According to ML-r2SCAN with HSE06's shift, amorphous Cu55Mg37Zr8 oxide (remark: a learned potential made the glass; this method failed a lab check) has a predicted Tauc band gap of 3.56 eV.